# Surrogate-model predictions for real and hypothetical materials

## hexagonal trinickel nitride, (11-20) facet
ML-r2SCAN results
electron work function: 4.6 eV

## amorphous Si30S70
ML-r²SCAN+rVV10 results
remark: a learned potential made the glass
formation energy per atom (E_form): -0.6 eV/atom

## PtMg2Sr (Cmcm), V(Sr)[0], μ_Sr at the Sr-rich limit
ML-r2SCAN results
defect formation enthalpy ΔHf: 2.3 eV

## HfAlTiOx glass (Hf:Al:Ti = 56:30:14)
ML-r²SCAN+rVV10 results
remark: a learned potential made the glass
formation energy per atom (E_form): -3.5 eV/atom